These calculated values have been blurred a little, so none is exact

- ZrN (Fm-3m), Ni migration by the vacancy mechanism, rock-salt, on Zr's site, paired with a vacancy of Zr: approximate r2SCAN migration barrier in all three dimensions 2.91 eV
- InGaAs2 (P-4m2), Cr migration by the interstitial mechanism, ordered zinc-blende, charge +1, unpaired electrons: 5: approximate r2SCAN Em in the (0 0 1) plane 0.44 eV
- α-quartz O₂Si, interstitial N diffusion, q=-1: approximate r2SCAN (remark: The lowest form's or the saddle's largest moves, in the smaller cell and then in HSE06, add up to over 0.8 Å, so HSE06's value is less sure) migration barrier in all three dimensions 1.54 eV
- hexagonal BN, interstitial Fe diffusion, q=+1, unpaired electrons: 3: approximate HSE06 Em in the (0 0 1) plane 0.26 eV